A fitted model's guesses

Calculations on CaGa2Sb2 (R-3m, No. 166) with ML-HSE06 hybrid DFT yield an estimated band-gap energy of 0.0 eV.
Calculations on a-HfO2 with an Y3Nb metal gate with ML-r2SCAN meta-GGA (remark: a learned potential made the glass; this method failed a lab check) yield an effective work function of the metal on the dielectric of 3.3 eV.
With ML-r2SCAN meta-GGA, we obtain for the Re impurity in Al at T = 900 K a GB segregation free energy of -0.3 eV.
Calculations on Mn2FeAl (Pmmm, No. 47) with ML-r2SCAN meta-GGA yield a bare plasma frequency ω_pl of 2.8 eV.